Neural-network predictions for known or invented materials.

- PNi6Zn (P4/mmm): ML-DFT-r2SCAN imaginary part of the interband dielectric function at 3 eV 10
- SrAu5 (P6/mmm): ML-DFT-r2SCAN imaginary part of the interband dielectric function at 3 eV 6.6
- La2AgIn7 (P-4m2): ML-DFT-r2SCAN imaginary part of the interband dielectric function at 3 eV 16
- Ta3Ni20Ga6 (Fm-3m): ML-DFT-r2SCAN imaginary part of the interband dielectric function at 3 eV 15
- Mo3Si2N (P4_132): ML-DFT-r2SCAN imaginary part of the interband dielectric function at 3 eV 16
- SrAuGa2Al (Imm2): ML-DFT-r2SCAN imaginary part of the interband dielectric function at 3 eV 14
- Ta6V5Ir (Immm): ML-DFT-r2SCAN imaginary part of the interband dielectric function at 3 eV 19
- UAsSe (P4/nmm): ML-DFT-r2SCAN imaginary part of the interband dielectric function at 3 eV 7.7
- La6SbSe2O3 (C2/m): ML-r2SCAN+rVV10 imaginary part of the interband dielectric function at 3 eV 4.7
- NiSrCu2Ge2 (P-3m1): ML-DFT-r2SCAN imaginary part of the interband dielectric function at 3 eV 6.8
- Ca2Zr19O7 (I4/mmm): ML-DFT-r2SCAN imaginary part of the interband dielectric function at 3 eV 12
- Ca3Pd4Si2 (C2/m): ML-DFT-r2SCAN imaginary part of the interband dielectric function at 3 eV 6.5
- TaNiIn (Imma): ML-DFT-r2SCAN imaginary part of the interband dielectric function at 3 eV 15
- NdTi3Zn2 (P4mm): ML-DFT-r2SCAN imaginary part of the interband dielectric function at 3 eV 13
- Ti5Re2GeW2 (R3m): ML-DFT-r2SCAN imaginary part of the interband dielectric function at 3 eV 21
- Pd8Bi2As (C2/m): ML-DFT-r2SCAN imaginary part of the interband dielectric function at 3 eV 12
- SrGeZn2Ga (Imm2): ML-DFT-r2SCAN imaginary part of the interband dielectric function at 3 eV 21
- ScIr2Sb2N (I4/mmm): ML-DFT-r2SCAN imaginary part of the interband dielectric function at 3 eV 15
- TbNiMg (P-62m): ML-DFT-r2SCAN imaginary part of the interband dielectric function at 3 eV 10
- RhIn6 (Cmmm): ML-DFT-r2SCAN imaginary part of the interband dielectric function at 3 eV 12
- Zr14CuNi3Te28 (Imm2): ML-DFT-r2SCAN imaginary part of the interband dielectric function at 3 eV 9
- spinel CuCr2Te4: ML-DFT-r2SCAN imaginary part of the interband dielectric function at 3 eV 11
- ScTiCu4Ga2 (P4/mmm): ML-DFT-r2SCAN imaginary part of the interband dielectric function at 3 eV 13
- La2Cu5Ga3 (Ibam): ML-DFT-r2SCAN imaginary part of the interband dielectric function at 3 eV 8